Machine-learning estimates, not calculations

Q: What does ML-DFT-HSE06 give for Ti on Si's site next to interstitial Li in 4H-SiC (P63mc) (remark: shallow levels aren't counted)?
A: The E_CBM - E(+1/0) is 0.78 eV.

Task: estimate the estimated DFT-r2SCAN result for interstitial Nb (Nbᵢ) diffusion in zincblende ZnS (q=+1).
Answer: migration barrier 1.18 eV